Estimated by a model fitted to DFT

orthorhombic yttrium orthoaluminate (100)/ferroelectric orthorhombic hafnium oxide (110) / surrogate r²SCAN+rVV10 / work of separation 2.85 J/m^2
lanthanum oxyorthosilicate (100) covered by osmium(0001) / surrogate r²SCAN+rVV10 (remark: this method failed a lab check: a work of adhesion's change between two substrates) / work of separation 1 J/m^2
tetragonal niobium phosphide (101)/rhombohedral RbLuO$_2$(10$\bar{1}$4) / surrogate r²SCAN+rVV10 (remark: this method failed a lab check: work of separation) / work of separation 0.71 J/m^2
cubic titanium carbide (100)/orthorhombic Ba$_2$ZnAs$_2$(010) / surrogate r²SCAN+rVV10 (remark: this method failed a lab check: work of separation) / work of separation 0.69 J/m^2
P63/mmc NiSb(10-11) on C2/m CuAl(001) / surrogate r²SCAN+rVV10 / work of separation 3.26 J/m^2
loellingite iron diarsenide (010)/monoclinic calcium orthovanadate (201) / surrogate r²SCAN+rVV10 / work of separation 0.5 J/m^2
tetragonal Pd$_4$Se(001)/tetragonal Rb$_2$HgO$_2$(001) / surrogate r²SCAN+rVV10 (remark: this method failed a lab check: work of separation) / work of separation 0.44 J/m^2
fcc copper(111)/rhombohedral zinc metatitanate (0001) / surrogate r²SCAN+rVV10 (remark: this method failed a lab check: work of separation) / work of separation 1.08 J/m^2
P-3m1 PtSe2(0001) on Cmc21 WP2(021) / surrogate r²SCAN+rVV10 / work of separation 0.36 J/m^2
rutile iridium oxide (101)/rhombohedral Ti$_5$Al$_2$C$_3$(0001) / surrogate r²SCAN+rVV10 / work of separation 6.46 J/m^2
hexagonal chromium aluminum carbide (10$\bar{1}$0)/rhombohedral diyttrium carbide (10$\bar{1}$4) / surrogate r²SCAN+rVV10 / work of separation 1.95 J/m^2
α-Pt$_2$Si(112)/hexagonal titanium monoselenide (10$\bar{1}$0) / surrogate r²SCAN+rVV10 / work of separation 1.42 J/m^2
monoclinic CuAl(001)/orthorhombic silicon disulfide (010) / surrogate r²SCAN+rVV10 (remark: this method failed a lab check: work of separation) / work of separation 0.56 J/m^2
tetragonal barium titanate (110)/double perovskite tricalcium tungstate (10$\bar{1}$) / surrogate r²SCAN+rVV10 / work of separation 2.3 J/m^2
B-ended magnesium diboride (10$\bar{1}$4) covered by niobium(110) / surrogate r²SCAN+rVV10 (remark: this method has passed no lab check, and failed one on pairs that react) / work of separation 3.12 J/m^2
Fm-3m Co(111) on Fm-3m Pt(110) / surrogate r²SCAN+rVV10 / work of separation 4.19 J/m^2
tetragonal Mo$_3$B$_2$(110)/cubic scandium antimonide (100) / surrogate r²SCAN+rVV10 / work of separation 2.64 J/m^2
C2/m TaSb2(10-1) on R-3m PtCoO2(0001) / surrogate r²SCAN+rVV10 / work of separation 3.54 J/m^2
tetragonal titanium aluminide (001)/fluorite calcium fluoride (111) / surrogate r²SCAN+rVV10 (remark: this method failed a lab check: work of separation) / work of separation 0.7 J/m^2
fcc platinum(111)/orthorhombic Ba$_2$ZnAs$_2$(010) / surrogate r²SCAN+rVV10 (remark: this method failed a lab check: work of separation) / work of separation 1.88 J/m^2
α-Pa(110)/rhombohedral La$_4$Ti$_3$O$_{12}$(0001) / surrogate r²SCAN+rVV10 (remark: this method failed a lab check: work of separation) / work of separation 2.83 J/m^2
cubic titanium nitride (100)/trigonal ThCu$_2$P$_2$(0001) / surrogate r²SCAN+rVV10 (remark: this method failed a lab check: work of separation) / work of separation 1.08 J/m^2
Sr-ended strontium molybdate(IV) (001) covered by lithium(110) / surrogate r²SCAN+rVV10 (remark: this method has passed no lab check, and failed one on pairs that react) / work of separation 1.06 J/m^2
body-centered tetragonal indium(101)/cubic V$_3$Sb(110) / surrogate r²SCAN+rVV10 / work of separation 3.24 J/m^2